- Cs2RbInBi2 (space group Ibam), point defect Cl_Bi: ML-r2SCAN with HSE06 band edges (remark: further charges may be stable) transition level above valence band (+1/0) 0.51 eV
- BeF2 (space group Pbcn), point defect Vac_F: ML-DD-RSH-CAM (remark: further charges may be stable) transition level above valence band (+1/0) 8.89 eV
- Sn4SeS3 (space group R3), point defect Cl_S: ML-r2SCAN+rVV10 with HSE06 band edges (remark: further charges may be stable) transition level above valence band (+1/0) 1.37 eV
- Cs2PbZnO4 (space group I-4), point defect Pb_i: ML-HSE (remark: further charges may be stable) transition level above valence band (+1/0) 2.09 eV
- C15H9BrCl2O (space group P-1), point defect Ti_C: ML-r2SCAN with HSE06 band edges (remark: further charges may be stable) transition level above valence band (+1/0) 1.55 eV
- PdPt3Se2O6 (space group C2), point defect Pd_i: ML-HSE (remark: further charges may be stable) transition level above valence band (+1/0) 1.02 eV
- Li2O (space group Fm-3m), point defect Fe_Li: ML-HSE (remark: further charges may be stable) transition level above valence band (+1/0) 4.70 eV
- MgZnSe2 (space group P-4m2), point defect Mn_Mg: ML-HSE (remark: further charges may be stable) transition level above valence band (+1/0) 0.01 eV
- VO(PO4) (space group P4/n), Ti on V's site: ML-HSE (remark: further charges may be stable) transition level above valence band (+1/0) 0.64 eV
- GaPO2S2 (space group P1), point defect Vac_P: ML-HSE (remark: further charges may be stable) transition level above valence band (+1/0) 2.00 eV
- LiSrAlSb2 (space group P2/m), point defect Al_i: ML-r2SCAN+rVV10 with HSE06 band edges (remark: further charges may be stable) transition level above valence band (+1/0) 0.67 eV
- Ca4MgSi2N6 (space group Fddd), point defect Vac_N: ML-HSE (remark: further charges may be stable) transition level above valence band (+1/0) 2.78 eV
- Ca3SnO (space group Pm-3m), point defect H_i: ML-DD-RSH-CAM (remark: further charges may be stable) transition level above valence band (+1/0) 0.18 eV
- SrSb2Ta2O9 (space group Cmc21), point defect W_Ta: ML-r2SCAN with HSE06 band edges (remark: further charges may be stable) transition level above valence band (+1/0) 2.85 eV
- FeAlO3 (space group Pnma), point defect Cr_Fe: ML-r2SCAN with HSE06 band edges (remark: further charges may be stable) transition level above valence band (+1/0) 1.83 eV
- Ba3Be21Zn24P32 (space group Pm), point defect Vac_P: ML-r2SCAN+rVV10 with HSE06 band edges (remark: further charges may be stable) transition level above valence band (+1/0) 0.81 eV
- Ca3MgBe2Se6 (space group Pna21), point defect Ca_Se: ML-DD-RSH-CAM (remark: further charges may be stable) transition level above valence band (+1/0) 3.15 eV
- CaZn2As2 (space group P-3m1), interstitial Zn: ML-r2SCAN with HSE06 band edges (remark: further charges may be stable) transition level above valence band (+1/0) 0.56 eV
- AlPO4 (space group P-4n2), point defect P_i: ML-HSE (remark: further charges may be stable) transition level above valence band (+1/0) 4.43 eV
- K2VS2F (space group P2/m), point defect Cl_S: ML-r2SCAN with HSE06 band edges (remark: further charges may be stable) transition level above valence band (+1/0) 1.29 eV
- GaAs (space group P63mc), point defect Sn_Ga: ML-r2SCAN with HSE06 band edges (remark: further charges may be stable) transition level above valence band (+1/0) 1.32 eV
- CaCrO2(SO3)F (space group Pbca), F on O's site: ML-DD-RSH-CAM (remark: further charges may be stable) transition level above valence band (+1/0) 4.13 eV
- Ca3GeO5 (space group P4/ncc), point defect Vac_O: ML-HSE (remark: further charges may be stable) transition level above valence band (+1/0) 4.24 eV
- ScCsSe2 (space group P212121), point defect Cs_i: ML-DD-RSH-CAM (remark: further charges may be stable) transition level above valence band (+1/0) 3.37 eV
- MgBeTe2 (space group I-42d), point defect Vac_Te: ML-DD-RSH-CAM (remark: further charges may be stable) transition level above valence band (+1/0) 1.74 eV
- GaVO4 (space group I41/a), vanadium interstitial: ML-r2SCAN with HSE06 band edges (remark: further charges may be stable) transition level above valence band (+1/0) 2.93 eV
- Ag2HgGeS4 (space group Pc), point defect La_Hg: ML-HSE (remark: further charges may be stable) transition level above valence band (+1/0) 1.54 eV
- BiP2 (space group P43212), point defect Vac_P: ML-HSE (remark: further charges may be stable) transition level above valence band (+1/0) 0.54 eV
- AgScHf2S6 (space group P-31m), Pd on S's site: ML-HSE (remark: further charges may be stable) transition level above valence band (+1/0) 0.84 eV
- CaNbVO6 (space group P-31c), point defect Mo_V: ML-r2SCAN with HSE06 band edges (remark: further charges may be stable) transition level above valence band (+1/0) 2.77 eV
- Be2C (space group Fm-3m), point defect Cu_i: ML-HSE (remark: further charges may be stable) transition level above valence band (+1/0) 1.92 eV
- K2Pb(SO4)2 (space group R-3m), Bi on Pb's site: ML-DD-RSH-CAM (remark: further charges may be stable) transition level above valence band (+1/0) 5.33 eV